Zn5B2P (I4/mcm) was studied in ML-DFT (r2SCAN), where its interband contribution to ε2 at 1.5 eV equals 15.